These calculated values have been blurred a little, so none is exact

α-quartz SiO2, C_Si-F_O complex / approximate HSE06 / position of the +1/0 level above the VBM: 5.21 eV
polar orthorhombic HfO2, Al replacing a Hf atom next to Y on the Hf site / approximate HSE06 (remark: the host may rearrange around Al_Hf–Y_Hf(+2); the host may rearrange around Al_Hf–Y_Hf(+1)) / +2/+1 level, VBM-referenced: 0.88 eV